Crystal; Space group; System; Functional; WF [eV]
ScTiRu2; Fm-3m; (110) surface; ML-r²SCAN; 4.20
GaSn₂Ce (011); Cmcm; -; ML-r²SCAN; 3.98